Machine-learning estimates, not calculations

alpha-Al2O3 (space group No. 167), pair made of an Al vacancy and a Sn-on-Al substitution
functional: ML-predicted HSE06 hybrid DFT
remark: shallow levels aren't counted
(+/0) level relative to the valence band maximum: 1.12 eV

α-SnO, pair made of an Y-on-Sn substitution and a B-on-Sn substitution
functional: ML-predicted HSE06 hybrid DFT
remark: shallow levels aren't counted
(2+/+) level relative to the valence band maximum: 0.18 eV

tetragonal SrTiO3, pair made of a Cu-on-Ti substitution and an As-on-Sr substitution
functional: ML-estimated HSE06 hybrid DFT
remark: shallow levels aren't counted
(0/-) level relative to the valence band maximum: 1.54 eV

4H-SiC, pair made of a Se-on-C substitution and a F-on-C substitution
functional: estimated HSE06 hybrid DFT
remark: shallow levels aren't counted
(0/-) level relative to the valence band maximum: 2.99 eV